Machine-learning estimates, not calculations

Fd-3m HfMo2(111) on P6/mmm SrPd5(11-21) by surrogate r²SCAN+rVV10 => work of separation 4.59 J/m²
CuZn(110) on YVO4(110) (zircon structure) by surrogate r²SCAN+rVV10 (remark: this method failed a lab check: a work of adhesion's change between two substrates) => work of separation 0.57 J/m²
Pnma TiSi(001) on Pm-3m TbHg(110) by surrogate r²SCAN+rVV10 => work of separation 2.31 J/m²
α-Al(111) covered by hexagonal YCu5(0001) by surrogate r²SCAN+rVV10 => work of separation 3.47 J/m²
Pm-3m TbHg(111) on P63/mmc Ru(0001) by surrogate r²SCAN+rVV10 => work of separation 3.47 J/m²
C2/c Pd5B2(100) on F-43m BeTe(110) by surrogate r²SCAN+rVV10 (remark: this method failed a lab check: work of separation) => work of separation 1.28 J/m²
cubic KMgF3(100) covered by orthorhombic Ti9Se2(010) by surrogate r²SCAN+rVV10 (remark: this method failed a lab check: work of separation) => work of separation 0.51 J/m²
P63/mmc Sm(0001) on P4/mbm Ta3B2(110) by surrogate r²SCAN+rVV10 => work of separation 3.67 J/m²
cubic InAs(110) covered by bcc Cr(110) by surrogate r²SCAN+rVV10 (remark: this method failed a lab check: work of separation) => work of separation 2.22 J/m²
monoclinic SrAl4O7(100) covered by hexagonal Ti(0001) by surrogate r²SCAN+rVV10 (remark: this method failed a lab check: work of separation) => work of separation 1.64 J/m²
tetragonal PrSF(001) covered by cubic SrPd2(100) by surrogate r²SCAN+rVV10 (remark: this method failed a lab check: work of separation) => work of separation 1.47 J/m²
Fm-3m CaO(100) on P4/nmm LaOF(100) by surrogate r²SCAN+rVV10 => work of separation 0.72 J/m²
I4/mcm Ir3Si(101) on I41/amd YSi2(001) by surrogate r²SCAN+rVV10 => work of separation 4.35 J/m²
P4/mmm BaNb4O6(100) on P63mc MoN(10-10) by surrogate r²SCAN+rVV10 => work of separation 3.55 J/m²
tetragonal TiAlN2(001) [rock salt (100)] covered by tetragonal V3B2(100) by surrogate r²SCAN+rVV10 => work of separation 4.27 J/m²
trigonal Pr2O2S(01-11) covered by cubic AuZn(100) by surrogate r²SCAN+rVV10 (remark: this method failed a lab check: work of separation) => work of separation 0.97 J/m²
tetragonal BaNb4O6(001) covered by orthorhombic V3B4(110) by surrogate r²SCAN+rVV10 => work of separation 2.77 J/m²
fcc Cu(110) covered by D03 LaMg3(110) by surrogate r²SCAN+rVV10 => work of separation 2.5 J/m²
cubic Ca3BiN(110) covered by tetragonal Ta5Si3(110) by surrogate r²SCAN+rVV10 (remark: this method failed a lab check: work of separation) => work of separation 2.12 J/m²
trigonal BaMg2Sb2(0001) covered by tetragonal BaTe3(101) by surrogate r²SCAN+rVV10 => work of separation 0.64 J/m²
P-6m2 MoP(10-11) on P4/mmm TiAl(101) by surrogate r²SCAN+rVV10 => work of separation 3.93 J/m²
orthorhombic RuAs2(010) covered by cubic Laves phase ZrW2(110) by surrogate r²SCAN+rVV10 (remark: this method failed a lab check: work of separation) => work of separation 3.87 J/m²
monoclinic Pt3Si(10-1) covered by hexagonal Sc5Si3(10-10) by surrogate r²SCAN+rVV10 => work of separation 4.57 J/m²
rhombohedral RbDyS2(0001) covered by cubic AlP(111)A by surrogate r²SCAN+rVV10 => work of separation 0.29 J/m²